Formula, Space group, Case, Functional, Remark, Result
Y5Si3 (10-10) (P63/mcm)/TiO2 (100) (P42/mnm) interface, -, -, ML-r2SCAN+rVV10 with HSE06 band edges, this method failed a lab check, Schottky barrier Φ_n 0.48 eV
Zr2RhZn2, Cmmm, -, ML-r2SCAN, -, formation enthalpy -0.49 eV per atom
CaCu2I8, I422, -, ML-r2SCAN, -, static relative permittivity 13.0
CrCuS5, P-1, (131) face, ML-r2SCAN, -, E_vac − E_VBM 5.09 eV
C2H5S5P, P212121, -, ML-HSE06, -, estimated bandgap energy 3.70 eV
Zr2TaC3, Pnma, (010) face, an ML model of the study of adsorption in HSE06+D4 (starting from r2SCAN's structures), -, HSE06-D4 E_ad of N -0.14 eV
FrAuThTe3, Cmcm, -, ML-r2SCAN+rVV10, -, CBM effective mass 0.93 m0
CrAu3Se8N8H20F24, P1, -, ML-r2SCAN+rVV10, -, bulk modulus 22.1 GPa